crystal & space group & case & theory & result \\
\hline
Y2PtSe4 & P-1 & - & ML-r2SCAN+rVV10 and r2SCAN & largest ω$_{LO}$ among the polar modes 253 cm⁻¹ \\
tetragonal YTa$_{5}$SnH$_{2}$C$_{3}$ & I4/m & - & ML-r2SCAN & crystal binding energy relative to isolated atoms 6.81 eV/atom \\
triclinic SrGaS$_{3}$ & P-1 & - & ML-r2SCAN+SOC & linear spin-splitting coefficient for holes 0.0000 eV Å \\
hexagonal La$_{3}$Mg$_{3}$IrCuPt & P-6 & - & ML-r2SCAN & Pugh ratio (K/G) 2.76 \\
tetragonal BeGa$_{2}$Si$_{2}$Te$_{4}$S$_{2}$ & I-4 & T = 300 K & ML-r2SCAN+rVV10 & median group velocity v$_{g}$ of the heat carriers 2.05 km/s \\
rhombohedral Sr$_{2}$Ti$_{3}$CoNi$_{2}$As$_{4}$O$_{20}$ & R3m & - & ML-HSE06 & estimated E$_{g}$ (direct) 3.64 eV \\
tetragonal Ga$_{2}$SeS$_{2}$ & I4$_{1}$md & - & ML-r2SCAN+rVV10 and r2SCAN & hydrostatic charge coefficient d$_{h}$ (absolute value) 1.14 pC/N \\
monoclinic LiMn$_{2}$RuO$_{6}$ & P2$_{1}$/c & - & ML-r2SCAN & spin polarization at E$_{F}$ 100 % \\